Estimated by a model fitted to DFT

Formula; Method; Remark; Work of separation [J/m²]
Pm-3m LaPd3(111) on R-3m Pt3Te4(0001); estimated r2SCAN+rVV10; -; 1.55
cubic HfW₂(111)/orthorhombic Ge₂ON₂(010); estimated r2SCAN+rVV10; this method failed a lab check: work of separation; 4.33
orthorhombic CrB₄(001)/orthorhombic GeSe(100); estimated r2SCAN+rVV10; this method failed a lab check: work of separation; 1.47
cubic RbH(100)/cubic NbFeSb(100); estimated r2SCAN+rVV10; -; 1.11
tetragonal W₂B(211)/cubic HgPo(110); estimated r2SCAN+rVV10; -; 2.33
orthorhombic ZnAs(100)/tetragonal WO₃(001); estimated r2SCAN+rVV10; -; 1.01
Ce(001)/NiGe(210); estimated r2SCAN+rVV10; this method has passed no lab check, and failed one on pairs that react; 3.04
cubic TiN(100)/orthorhombic TaB(001); estimated r2SCAN+rVV10; -; 3.22
orthorhombic Pd₃S(001)/cubic TaC(100); estimated r2SCAN+rVV10; -; 2.22
trigonal PdTe₂(0001)/monoclinic NbSe₃(001); estimated r2SCAN+rVV10; -; 0.39
tetragonal BaHBr(001)/cubic BaSnO₃(100); estimated r2SCAN+rVV10; -; 0.51
cubic HoTl(111)/orthorhombic Sr₂Ge(010); estimated r2SCAN+rVV10; this method failed a lab check: work of separation; 1.48
cubic K₂S(111)/monoclinic MnPS₃(001); estimated r2SCAN+rVV10; -; 0.23
Fm-3m KBr(100) on I-42m NiSi3P4(100); estimated r2SCAN+rVV10; -; 0.23
cubic ScSe(100)/rhombohedral RbLaS₂(101̄1); estimated r2SCAN+rVV10; this method failed a lab check: work of separation; 0.32
P6/mmm YGa2(10-11) on Fm-3m AcH2(111); estimated r2SCAN+rVV10; -; 1.46
P4/mmm FePd(001) on Pnma TcP3(100); estimated r2SCAN+rVV10; this method failed a lab check: work of separation; 3.92
Y(0001)/ZrC(001); estimated r2SCAN+rVV10; this method has passed no lab check, and failed one on pairs that react; 2.59
cubic Co₂MnSi(110)/orthorhombic K₂SO₄(100); estimated r2SCAN+rVV10; this method failed a lab check: work of separation; 0.32
tetragonal Zr₃Te(100)/tetragonal SnF₄(001); estimated r2SCAN+rVV10; this method failed a lab check: work of separation; 3.87
P-3m1 SiTe2(0001) on Fm-3m SrCl2(111); estimated r2SCAN+rVV10; this method failed a lab check: work of separation; 0.16
monoclinic YTaO₄(001)/rhombohedral NaRhO₂(0001); estimated r2SCAN+rVV10; -; 0.81
cubic LaPt₂(111)/cubic BaO(100); estimated r2SCAN+rVV10; this method failed a lab check: work of separation; 1.01
orthorhombic Pd₃B(110)/orthorhombic InOF(011); estimated r2SCAN+rVV10; this method failed a lab check: work of separation; 1.37